Q: What does ML-DFT-r2SCAN give for V3Ru3Si2 in R3m?
A: The elastic constant (C11) is 433 GPa.

Task: estimate the ML-r²SCAN with HSE06 band edges result for Ge_O in Sn3Ca3Ge2O9 in P1 (defect formation energy minimized over growth conditions) (remark: further charges may be stable).
Answer: formation energy with Fermi level at valence band top (charge +1) 2.49 eV

Task: estimate the ML-r²SCAN+U result for Co3As2O8 in P21/c (absolute temperature 300 K).
Answer: tunnelling percent of conductivity 10.3

Q: What does ML-r²SCAN+rVV10 shifted to the HSE06 gap give for Y2GeS5 in P21/c?
A: The refractive index at 589 nm is 2.73.

Task: estimate the ML-r²SCAN+rVV10 and HSE06 result for F2IrOCl5 in Cmcm.
Answer: strongest infrared line's intensity 605 km/mol

Q: What does ML-DFT-r2SCAN give for Ir2Mn3La3Si in P-62m?
A: The elastic constant (C11) is 119 GPa.

Q: What does ML-DFT-r2SCAN give for Pd8Sc6MgLa in Pmm2?
A: The longitudinal sound speed is 4.53 km/s.

Q: What does ML-DFT-r2SCAN give for Li2RbSb in Fm-3m?
A: The estimated least direct gap slope with log volume is -3.46 eV.

Q: What does ML-DFT-r2SCAN give for Pb3SiO5 in Cc?
A: The Young's modulus is 51 GPa.

Task: estimate the ML-r²SCAN+rVV10 shifted to the HSE06 gap result for TiP2Se6 in R3.
Answer: onset of direct absorption at 1 per μm 1.89 eV

Q: What does ML-DFT-r2SCAN give for LiErSe2O8 in Pm?
A: The Debye temperature of the mean phonon frequency is 760 K.

Task: estimate the ML-DFT-r2SCAN result for Sn2Ag2ScLa in P4/mmm.
Answer: permittivity at 633 nm (ε2) 18.8

Task: estimate the ML-r²SCAN+U result for GaMg2YSr2O7 in Ima2.
Answer: elastic constant (C33) 212 GPa

Q: What does ML-r²SCAN+rVV10 give for Ga6In12La15Te4O3 in Cm?
A: The reflectance (450 nm) is 47.1 %.

Task: estimate the ML-DFT-r2SCAN result for Sn6CuSc2 in Cmmm.
Answer: estimated band gap with spin-orbit coupling 0.00 eV

Q: What does ML-DFT-r2SCAN give for Ti3Zn2Rh15 in Imm2?
A: The mean sound speed is 3.53 km/s.

Task: estimate the ML-DFT-r2SCAN result for Ga3Pd2Sr3 in Cmcm.
Answer: reflectance (450 nm) 51.4 %

Q: What does ML-DFT-r2SCAN give for SnMgSr in P4/nmm?
A: The Poisson ratio is 0.200.

Q: What does ML-DFT-r2SCAN give for Sn2RhCa8 in C2/m?
A: The estimated band gap with spin-orbit coupling is 0.00 eV.

Q: What does ML-DFT-r2SCAN give for Ni3RhCa4 in Pmm2?
A: The cohesive energy is 3.61 eV/atom.

Task: estimate the ML-r²SCAN+U result for MnCeSr2O6 in P21/c.
Answer: formation energy with spin-orbit coupling -3.06 eV/atom

Q: What does ML-r²SCAN+SOC give for BiRbCs2F6 in P21/c?
A: The conduction spin splitting coefficient α is 0.0000 eV Å.

Task: estimate the ML-DFT-r2SCAN result for Pt2Si3 in P63/mmc.
Answer: reflectance (550 nm) 43.3 %

Q: What does ML-DFT-r2SCAN give for C7H16SbAsSi in P21/m?
A: The r2SCAN gap without the coupling is 3.10 eV.